ML estimates for materials that may not exist.

Formula & Space group & Method & Result \\
\hline
Eu1 F4 O12 Se4 Y3 & P222$_1$ & ML-r2SCAN and HSE06 & high-frequency dielectric constant ε$_∞$ 3.0 \\
Ac1 Be1 Li1 O3 & P-1 & ML-r²SCAN & high-frequency dielectric constant ε$_∞$ 3.7 \\
Cl7 O9 S1 Sb8 Y1 & P4/nmm & ML-r²SCAN & high-frequency dielectric constant ε$_∞$ 5.9 \\
Ba1 O4 Te1 & Pbcn & ML-r²SCAN & ε$_{elec}$ from r2SCAN 3.2 \\
Ag1 C2 Ni1 O6 & C2/c & ML-HSE06 & high-frequency dielectric constant ε$_∞$ 4.8 \\
N2 Zn1 Zr1 & Pnma & ML-r²SCAN & ε$_{elec}$ from r2SCAN 8.0 \\
Se3 Te2 & Cc & ML-HSE06 & high-frequency dielectric constant ε$_∞$ 12 \\
Al7 O13 Pb1 Tl3 & Pc & ML-r²SCAN & high-frequency dielectric constant ε$_∞$ 3.6 \\
Nb2 O6 Ta1 Y1 & Cmcm & ML-r²SCAN & high-frequency dielectric constant ε$_∞$ 7.9 \\
Ba7RaTe7Se & P6422 & ML-HSE06 & high-frequency dielectric constant ε$_∞$ 5.3 \\
Co3SiGe2F18 & I-4 & ML-HSE06 & high-frequency dielectric constant ε$_∞$ 2.1 \\
Al1 S1 Se1 Y1 & P-1 & ML-HSE06 & high-frequency dielectric constant ε$_∞$ 9 \\